Estimates, from a fitted model

For each compound: ML-estimated average atomic volume [Å³]; ML-estimated Vickers hardness H_V [gigapascals]; ML-estimated formation enthalpy [eV/at.]; ML-estimated linear thermal expansion coefficient [10⁻⁶/K]; ML-estimated bulk modulus [gigapascals]
B0.25Yb0.75H6C6IO2 = 13.06 2.28 -0.49 22.3 13.6
SrCdS2O6 (P21/c) = 14.82 2.90 -1.9 15.7 44.9
Li2ZnTiO4 = 10.46 5.7 -2.6 13.5 92
Rb2Cr4NiH4O16 = 14.02 2.67 -1.6 23.9 26.5
Ba2Sb2H2OF10 = 15.24 1.86 -2.7 23.0 31.5
Ti3Cd6C6N8O6 = 14.83 3.60 -0.8 7.8 59
Sn0.7Ge0.3Se = 25.7 0.90 -0.42 14.8 35.7
Zr3Ta2Al2N3 = 14.46 6.8 -1.2 7.3 186
LiGa0.9In0.1Te2 = 29.4 1.96 -0.71 10.5 30.6
YInAg = 22.9 3.03 -0.50 15.1 77
RbYb2F7 (No. 3) = 15.40 3.26 -4.0 17.0 53
LaCrCoH3O7 = 11.14 3.47 -1.9 14.3 60
Ti2MnCrP3O14 = 12.01 8.0 -2.7 5.2 109
Ba0.72Sr0.28SnF4 = 17.08 1.81 -3.2 22.6 30.9
Sm2BiClO4 = 16.76 3.72 -2.9 12.1 81
NaH2SeNO3 = 12.17 1.07 -0.9 30.1 24.2
ErSbS4 = 23.4 2.26 -1.1 11.4 45.7
KNbSn2O7 = 14.33 7.1 -2.3 7.4 109
AgSb2Se2O6F6 = 15.13 2.71 -1.5 20.4 27.5
V2P3H19Pt6In2O11 = 10.51 3.08 -0.9 14.7 64
Na4Mo3C3Se4Ag3S10 = 21.8 1.51 -0.54 20.8 26.5
K3EuI6 = 45.3 0.62 -1.6 30.9 12.3
CuP2H7Sb2NO6 = 11.60 2.72 -1.1 16.5 26.5
BaCSIN = 27.1 1.32 -1.0 23.4 21.0